amorphous Zn40Sn39Ni21 oxide by ML-r²SCAN with HSE06's shift (remark: a learned potential made the glass; this method failed a lab check) -> predicted Tauc gap 2.32 eV
glassy (SiO₂)₀.₉₂₁(Al₂O₃)₀.₀₅₈(PbO)₀.₀₂₁ by ML-r²SCAN with HSE06's shift (remark: a learned potential made the glass; this method failed a lab check) -> predicted Tauc gap 6.42 eV
glassy Sn₇P₃₁Te₆₂ (at.%) by ML-r²SCAN with HSE06's shift (remark: a learned potential made the glass; this method failed a lab check) -> predicted Tauc gap 0.48 eV
glassy (Al₂O₃)₀.₅₇₃(Sc₂O₃)₀.₂₄₅(SiO₂)₀.₁₈₂ by ML-r²SCAN with HSE06's shift (remark: a learned potential made the glass; this method failed a lab check) -> predicted Tauc gap 5.96 eV
amorphous Y91Nb9 oxide by ML-r²SCAN with HSE06's shift (remark: a learned potential made the glass; this method failed a lab check) -> predicted Tauc gap 4.64 eV
glassy (SiO₂)₀.₇₀₁(Al₂O₃)₀.₁₄₉(Li₂O)₀.₀₇₈(B₂O₃)₀.₀₇₁ by ML-r²SCAN with HSE06's shift (remark: a learned potential made the glass; this method failed a lab check) -> predicted Tauc gap 6.94 eV
glassy Hf₀.₆₅Y₀.₃₅O₁.₂₈N₀.₃₆ by ML-r²SCAN with HSE06's shift (remark: a learned potential made the glass; this method failed a lab check) -> predicted Tauc gap 3.85 eV
amorphous Ti42Pt42Zr12Ni4 oxide by ML-r²SCAN with HSE06's shift (remark: a learned potential made the glass; this method failed a lab check) -> predicted Tauc gap 3.73 eV